Neural-network predictions for possibly hypothetical materials

1. amorphous Sr0.8Zr0.2O1.2 on GaSb: ML-r2SCAN with hybrid band edges (remark: a learned potential made the glass; this method failed a lab check) CBO (Sr0.8Zr0.2O1.2 minus GaSb) 1.72 eV
2. Na2SnF6 (space group P42/mnm), (301) surface, from the bulk band edges: ML-r²SCAN E_vac − E_VBM 9.89 eV
3. amorphous Ge15In14Te56S15: ML-r2SCAN+rVV10 (remark: a learned potential made the glass) mass density 5.27 g/cc
4. amorphous As48Ta31Mg15Ti6 oxide: an ML model of a learned potential mass density 4.83 g/cc